All values below are estimates from a machine-learned model of what the named method would give, not calculations or measurements. Some random noise has been added.

For a system consisting of the ScGe/Si (110) heterointerface hosting one Cr atom in an interstitial position (remark: an idealized interface), the ML-r2SCAN meta-GGA segregation energy is -1.6 eV.
ML-r2SCAN+rVV10 predicts the relaxed film-substrate work of separation for an overlayer of Cu (001) on TaN (001) (rock salt type) with N at a coverage of 0.75 ML at the buried interface (remark: this method has passed no lab check, and failed one on pairs that react) to be 2.25 J/m².
Note on the interface between NiAl (110) and tungsten carbide-type MoC (10-10) containing Cl at 2/3 monolayer coverage (remark: this method has passed no lab check, and failed one on pairs that react): impurity-modified work of separation with ML-r2SCAN+rVV10 is 0.47 J/m².
Our ML-HSE06 hybrid DFT estimate of the binding energy (positive if they attract) (between neutral defects) for the Cr_i-Br_O complex in C-type scandium(III) oxide is -0.8 eV.
